Au(111) contact to ML BiOI | ML-r2SCAN+rVV10 with HSE06 band edges (remark: this method failed a lab check) | φBn -0.2 eV
Ru(101̄0) contact to ML α-In₂Se₃ (octahedral In down) | ML-r2SCAN+rVV10 with HSE06 band edges (remark: this method failed a lab check) | φBn 0.0 eV
monolayer GaTe on Ca2N | ML-r2SCAN+rVV10 with HSE06 band edges (remark: this method failed a lab check) | φBn 0.5 eV
Fe(110) contact to ML ZrSe₂ | ML-r2SCAN+rVV10 with HSE06 band edges (remark: this method failed a lab check) | φBn 0.3 eV
In(101) contact to ML MoSSe (Se side down) | ML-r2SCAN+rVV10 with HSE06 band edges (remark: this method failed a lab check) | φBn 0.5 eV
CoSi₂(111) contact to ML GeSe | ML-r2SCAN+rVV10 with HSE06 band edges (remark: this method failed a lab check) | φBn 1.2 eV
graphite contact to ML TiS₃ | ML-r2SCAN+rVV10 with HSE06 band edges (remark: this method failed a lab check) | φBn 0.3 eV
CoSi₂(110) contact to ML MoS₂ | ML-r2SCAN+rVV10 with HSE06 band edges (remark: this method failed a lab check) | φBn 0.6 eV
RuO₂(110) contact to ML WSe₂ | ML-r2SCAN+rVV10 with HSE06 band edges (remark: this method failed a lab check) | φBn 1.6 eV
V(110) contact to ML MoS₂ | ML-r2SCAN+rVV10 with HSE06 band edges (remark: this method failed a lab check) | φBn 0.9 eV
Ir(100) contact to ML arsenene | ML-r2SCAN+rVV10 with HSE06 band edges (remark: this method failed a lab check) | φBn 1.0 eV
Sn(100) contact to ML MoSSe (Se side down) | ML-r2SCAN+rVV10 with HSE06 band edges (remark: this method failed a lab check) | φBn 0.8 eV
Co(0001) contact to ML PtSe₂ | ML-r2SCAN+rVV10 with HSE06 band edges (remark: this method failed a lab check) | φBn 1.1 eV
monolayer HfS2 on V(110) | ML-r2SCAN+rVV10 with HSE06 band edges (remark: this method failed a lab check) | φBn 0.5 eV
AuAl₂(111) contact to ML ZrSe₂ | ML-r2SCAN+rVV10 with HSE06 band edges (remark: this method failed a lab check) | φBn 0.3 eV
monolayer PdS2 on Nb2CS2 | ML-r2SCAN+rVV10 with HSE06 band edges (remark: this method failed a lab check) | φBn 1.5 eV
NbSe₂ contact to ML WSSe (S side down) | ML-r2SCAN+rVV10 with HSE06 band edges (remark: this method failed a lab check) | φBn 1.5 eV
CoSi₂(111) contact to ML MoSSe (Se side down) | ML-r2SCAN+rVV10 with HSE06 band edges (remark: this method failed a lab check) | φBn 1.4 eV
monolayer h-BN on TaC(100) | ML-r2SCAN+rVV10 with HSE06 band edges (remark: this method failed a lab check) | φBn 2.0 eV
NiSi₂(111) contact to ML SnSe₂ | ML-r2SCAN+rVV10 with HSE06 band edges (remark: this method failed a lab check) | φBn 0.0 eV
Bi(011̄2) contact to ML BiOBr | ML-r2SCAN+rVV10 with HSE06 band edges (remark: this method failed a lab check) | φBn -0.3 eV
PdTe₂ contact to ML SnSe₂ | ML-r2SCAN+rVV10 with HSE06 band edges (remark: this method failed a lab check) | φBn 0.2 eV
TiS₂ contact to ML PdS₂ | ML-r2SCAN+rVV10 with HSE06 band edges (remark: this method failed a lab check) | φBn 1.6 eV
Zn(101̄0) contact to ML HfSe₂ | ML-r2SCAN+rVV10 with HSE06 band edges (remark: this method failed a lab check) | φBn 0.2 eV
CoSi₂(110) contact to ML WSSe (Se side down) | ML-r2SCAN+rVV10 with HSE06 band edges (remark: this method failed a lab check) | φBn 1.1 eV
NiSi₂(111) contact to ML MoSe₂ | ML-r2SCAN+rVV10 with HSE06 band edges (remark: this method failed a lab check) | φBn 0.7 eV
Rh(111) contact to ML ZrS₃ | ML-r2SCAN+rVV10 with HSE06 band edges (remark: this method failed a lab check) | φBn 0.3 eV
Ir(100) contact to ML PtS₂ | ML-r2SCAN+rVV10 with HSE06 band edges (remark: this method failed a lab check) | φBn 1.3 eV
Fe(110) contact to ML WS₂ | ML-r2SCAN+rVV10 with HSE06 band edges (remark: this method failed a lab check) | φBn 0.8 eV
Au(110) contact to ML ZrS₃ | ML-r2SCAN+rVV10 with HSE06 band edges (remark: this method failed a lab check) | φBn 0.1 eV
VTe₂ contact to ML Bi₂Se₃ | ML-r2SCAN+rVV10 with HSE06 band edges (remark: this method failed a lab check) | φBn -0.4 eV